Surrogate-model predictions

Calculations on a film of Pnma CaTiO3(010) on P63mc PbI2(0001) [4H polytype] with ML-estimated r²SCAN+rVV10 yield a work of separation of 0.32 J/m².
Calculations on R-3m HgIn(10-14) on Fm-3m Cs2SnCl6(111) with ML-estimated r²SCAN+rVV10 (remark: this method failed a lab check: work of separation) yield a work of separation of 0.25 J/m².
With ML-estimated r²SCAN+rVV10, we obtain for P63/mmc Be(10-11) on Fm-3m Co2MnGe(100) a work of separation of 4.43 J/m².
Calculations on a film of Pm-3m TiTc(111) on R-3m Ba3P2O8(0001) with ML-estimated r²SCAN+rVV10 (remark: this method failed a lab check: work of separation) yield a work of separation of 0.89 J/m².
With ML-estimated r²SCAN+rVV10, we obtain for a film of P-3m1 HfTe2(0001) on Fm-3m Pb(111) a work of separation of 0.49 J/m².
With ML-estimated r²SCAN+rVV10, we obtain for a film of Fm-3m K2S(110) on I-42d CuAlS2(110) a work of separation of 0.76 J/m².
With ML-estimated r²SCAN+rVV10, we obtain for Pm-3m LaMg(100) on Amm2 BaTiO3(010) (remark: this method failed a lab check: work of separation) a work of separation of 1.8 J/m².
With ML-estimated r²SCAN+rVV10, we obtain for a film of P63/mmc Ti3AlC2(0001) on P6/mmm VB2(10-11) a work of separation of 4.7 J/m².
With ML-estimated r²SCAN+rVV10, we obtain for a film of Fddd TiGe2(111) on P63/mmc Ta4AlC3(0001) a work of separation of 3.67 J/m².
Calculations on a film of P6/mmm YCo5(10-10) on Pna21 ZnSiN2(100) with ML-estimated r²SCAN+rVV10 (remark: this method failed a lab check: work of separation) yield a work of separation of 2.55 J/m².
Calculations on Pnma NdRhO3(100) on F-43m YNiSb(110) with ML-estimated r²SCAN+rVV10 yield a work of separation of 2.79 J/m².
Calculations on a film of P-3m1 Co2AlSi2(0001) on Pnma Ni2Si(001) with ML-estimated r²SCAN+rVV10 yield a work of separation of 3.2 J/m².
Calculations on Fm-3m TbTe(100) on P63/mmc Er(0001) with ML-estimated r²SCAN+rVV10 yield a work of separation of 1.7 J/m².
Calculations on a film of Cmcm CaAg(001) on I4/m Nb5Te4(100) with ML-estimated r²SCAN+rVV10 yield a work of separation of 0.83 J/m².
Calculations on a film of P3121 IrGe4(10-11) on P42/mnm TiO2(100) with ML-estimated r²SCAN+rVV10 (remark: this method failed a lab check: work of separation) yield a work of separation of 0.64 J/m².
With ML-estimated r²SCAN+rVV10, we obtain for a film of Fm-3m CoSi2(110) on P4/nmm TmOI(001) (remark: this method failed a lab check: work of separation) a work of separation of 0.35 J/m².
With ML-estimated r²SCAN+rVV10, we obtain for a film of Imm2 Cu2GeTe3(010) on Pnnm Ti2Se(100) a work of separation of 2.24 J/m².
With ML-estimated r²SCAN+rVV10, we obtain for a film of P4/mmm CoPt(001) on Fm-3m NbN(100) a work of separation of 2.9 J/m².
With ML-estimated r²SCAN+rVV10, we obtain for Pm-3m LiTl(100) on P42/mnm RuIn3(101) (remark: this method failed a lab check: work of separation) a work of separation of 1.48 J/m².
Calculations on a film of Fm-3m LaTe(100) on P42/mnm IrO2(101) with ML-estimated r²SCAN+rVV10 yield a work of separation of 2.97 J/m².
With ML-estimated r²SCAN+rVV10, we obtain for a film of Pmmn CuTe(001) on P4/mmm CoPt(001) a work of separation of 1.53 J/m².
With ML-estimated r²SCAN+rVV10, we obtain for a film of Pmmn TaNi3(100) on P63/mmc Ti(10-11) a work of separation of 4.65 J/m².
With ML-estimated r²SCAN+rVV10, we obtain for a film of Fm-3m HfB12(111) on P6/mmm TaB2(0001) a work of separation of 7.35 J/m².
Calculations on Na(110) on top of YVO4(100) with ML-estimated r²SCAN+rVV10 (remark: this method failed a lab check: a work of adhesion's change between two substrates) yield a work of separation of 0.75 J/m².